monoclinic Ba₂Rh₂B₄O₁₁ [C2/c, monoclinic], at T = 300 K / ML-DFT (r2SCAN) / lattice thermal conductivity without isotope scattering 3.7 W/m·K
RhTe₂–ZrSe₂ monolayer interface / ML-r2SCAN+rVV10 with HSE06 band edges (remark: this method failed a lab check) / Schottky barrier height for electrons 0.27 eV
trigonal Ba₃SeS₂ [P3̄m1, trigonal], V_{Ba} / ML-r2SCAN+rVV10 with HSE06 band edges (remark: further charges may be stable) / (0/+1) CTL above the VBM 0.38 eV
orthorhombic Ru₅Zn₂B₄ [Pbam, orthorhombic] / ML-DFT-PBEsol / ρ(300 K) 35.7 micro-ohm cm
orthorhombic Re₆Ta₂YB₉ [Pmc2₁, orthorhombic] / ML-DFT (r2SCAN) / estimated band gap 0.00 eV
PtIn₂ on top of H-terminated diamond(111) / ML-DFT (r2SCAN) / interfacial energy γ -0.05 J m-2
trigonal Zr₄LaBa [P3̄, trigonal] / ML-DFT (r2SCAN) / G-modulus 19.8 GPa
rhombohedral BiMgTiP₃O₁₂ [R3c, rhombohedral] / ML-DFT (r2SCAN) / G-modulus 51 GPa
orthorhombic TiGa₂ZnN₄ [Cmc2₁, orthorhombic] / ML-DFT (r2SCAN) / enthalpy of formation -0.80 eV atom⁻¹
Sr(101̄0)/SiO₂(101) [P4₁2₁2] interface / ML-r2SCAN+rVV10 with HSE06 band edges (remark: this method failed a lab check) / Schottky barrier height for electrons 1.57 eV
Pt(100)–MoTe₂ monolayer interface / ML-r2SCAN+rVV10 / energy per unit area to separate the interface into unrelaxed slabs 1.73 J m-2
monoclinic C₁₀H₁₂F₆O₆ [P2₁/c, monoclinic], S_{F} / ML-r2SCAN+rVV10 with HSE06 band edges (remark: further charges may be stable) / (-1/0) CTL above the VBM 3.54 eV
cubic InRu [Pm3̄m, cubic], (110) facet / ML-DFT (r2SCAN) / E_vac − EF 4.58 eV
junction between NaTaₓSb₁₋ₓO₃ (x = 0.5) and CaHfO₃ (substrate: PbTiO₃(001)) / an ML model of a dielectric-dependent hybrid + SOC (remark: this method failed a lab check) / CBM of CaHfO₃ relative to NaTa₀.₅Sb₀.₅O₃ 1.73 eV
trigonal Ba₆N₃Br₂Cl [P3̄m1, trigonal] / ML-r2SCAN+rVV10 / mh* 2.63 m_0
triclinic Li₂PbCr₂O₈·2H₂O [P1̄, triclinic] / ML-DFT (r2SCAN) / compression modulus 40.6 GPa
orthorhombic GaNi₄Sm [Cmmm, orthorhombic] / ML-DFT (r2SCAN) / compression modulus 151 GPa
hexagonal LaTeF [P6₃/mmc, hexagonal] / ML-hybrid DFT (HSE06) / estimated band gap 1.60 eV
In(101)/CaMg₂N₂(0001) interface / ML-r2SCAN+rVV10 (remark: this method failed a lab check) / work of separation 0.83 J m-2
Fm-3m Rh2P(110) on Fm-3m BaS(100) / ML-r2SCAN+rVV10 with HSE06 band edges (remark: this method failed a lab check) / Schottky barrier height for electrons 0.87 eV
orthorhombic ThSr₂H₈ [Immm, orthorhombic] / ML-DFT (r2SCAN) / me* 0.95 m_0
InGa3P4 [P-43m], P vacancy / ML-DD-RSH-CAM (remark: further charges may be stable) / (-1/0) CTL above the VBM 1.30 eV
La2PrAg3Se6 [R-3], (10-14) surface, from the bulk band edges / ML-DFT (r2SCAN) (remark: 4f levels left out) / ionisation energy 5.10 eV
monoclinic Bi₃LuO₆ [Pc, monoclinic] / ML-DFT (r2SCAN) (remark: without LO-TO splitting) / top zone-centre optical mode 608 1/cm